{"formula": "In3VC2As2", "sg": "P3m1", "xc": "ML-r2SCAN meta-GGA", "unscreened plasma frequency [eV]": 2.68}
{"formula": "Ca2MoCd3", "sg": "R-3m", "xc": "ML-r2SCAN meta-GGA", "unscreened plasma frequency [eV]": 3.61}
{"formula": "Mg15TiTl6V5", "sg": "P2_1/m", "xc": "ML-r2SCAN meta-GGA", "unscreened plasma frequency [eV]": 2.11}
{"formula": "Ga15Cu2Sn21PdRu28", "sg": "P3m1", "xc": "ML-r2SCAN meta-GGA", "unscreened plasma frequency [eV]": 3.23}
{"formula": "Ba5Zn2Sn", "sg": "I4/mcm", "xc": "ML-r2SCAN meta-GGA", "unscreened plasma frequency [eV]": 1.57}
{"formula": "LiCe3TiGa6Pt24", "sg": "P4mm", "xc": "ML-r2SCAN meta-GGA", "unscreened plasma frequency [eV]": 2.60}
{"formula": "Ti2Sn3Fe", "sg": "P6_3/mmc", "xc": "ML-r2SCAN meta-GGA", "unscreened plasma frequency [eV]": 2.48}
{"formula": "Sc4AuC2", "sg": "Cmcm", "xc": "ML-r2SCAN meta-GGA", "unscreened plasma frequency [eV]": 2.29}
{"formula": "LaMgZn10", "sg": "Pmmm", "xc": "ML-r2SCAN meta-GGA", "unscreened plasma frequency [eV]": 4.93}
{"formula": "Ni7GaAs2P2", "sg": "I4/mmm", "xc": "ML-r2SCAN meta-GGA", "unscreened plasma frequency [eV]": 4.45}
{"formula": "BaPdGe3", "sg": "Cmcm", "xc": "ML-r2SCAN meta-GGA", "unscreened plasma frequency [eV]": 4.35}
{"formula": "TiCu6Zn5", "sg": "Cmmm", "xc": "ML-r2SCAN meta-GGA", "unscreened plasma frequency [eV]": 4.15}
{"formula": "Ti2Pt3Co4", "sg": "C2/m", "xc": "ML-r2SCAN meta-GGA", "unscreened plasma frequency [eV]": 3.28}
{"formula": "Ti5SnS8", "sg": "Cm", "xc": "ML-r2SCAN meta-GGA", "unscreened plasma frequency [eV]": 1.76}
{"formula": "SrAu3Zn", "sg": "I4mm", "xc": "ML-r²SCAN, from the Fermi surface", "direction-averaged plasma frequency [eV]": 5.29}
{"formula": "Zr2Si3", "sg": "Cm", "xc": "ML-r2SCAN meta-GGA", "unscreened plasma frequency [eV]": 1.88}
{"formula": "ZrRhIrIn", "sg": "I-4m2", "xc": "ML-r2SCAN meta-GGA", "unscreened plasma frequency [eV]": 4.90}
{"formula": "HfCo6Al5", "sg": "Cmmm", "xc": "ML-r2SCAN meta-GGA", "unscreened plasma frequency [eV]": 3.58}
{"formula": "Mn2Al5Fe3Pd15", "sg": "P-3m1", "xc": "ML-r2SCAN meta-GGA", "unscreened plasma frequency [eV]": 4.07}
{"formula": "La5GaSe2S2", "sg": "Immm", "xc": "ML-r2SCAN meta-GGA", "intraband plasma energy at the r2SCAN level [eV]": 3.01}
{"formula": "Ti5ON3", "sg": "R-3m", "xc": "ML-r2SCAN meta-GGA", "unscreened plasma frequency [eV]": 3.44}
{"formula": "Mg3Ga9FeCo", "sg": "P3m1", "xc": "ML-r2SCAN meta-GGA", "unscreened plasma frequency [eV]": 3.26}
{"formula": "RuW3", "sg": "Immm", "xc": "ML-r2SCAN meta-GGA", "unscreened plasma frequency [eV]": 6.44}
{"formula": "Cu6Au2CO", "sg": "Fm-3m", "xc": "ML-r2SCAN meta-GGA", "unscreened plasma frequency [eV]": 3.40}
{"formula": "Ca8ZnCdNiPd4", "sg": "P-3m1", "xc": "ML-r2SCAN meta-GGA", "unscreened plasma frequency [eV]": 3.73}
{"formula": "Sr3Li3Zn4", "sg": "Amm2", "xc": "ML-r2SCAN meta-GGA", "unscreened plasma frequency [eV]": 3.60}
{"formula": "CaRhZnSi2", "sg": "I-4m2", "xc": "ML-r2SCAN meta-GGA", "unscreened plasma frequency [eV]": 4.72}
{"formula": "Ca2MgAl3", "sg": "R-3m", "xc": "ML-r2SCAN meta-GGA", "unscreened plasma frequency [eV]": 5.39}
{"formula": "Cr4AgAlC2", "sg": "Cmm2", "xc": "ML-r2SCAN meta-GGA", "unscreened plasma frequency [eV]": 1.77}
{"formula": "Ti2NbAu", "sg": "P4/mmm", "xc": "ML-r2SCAN meta-GGA", "unscreened plasma frequency [eV]": 4.54}
{"formula": "Pd3PtAl4", "sg": "R3", "xc": "ML-r2SCAN meta-GGA", "unscreened plasma frequency [eV]": 3.85}
{"formula": "Ti16Si31As", "sg": "C2", "xc": "ML-r2SCAN meta-GGA", "unscreened plasma frequency [eV]": 2.85}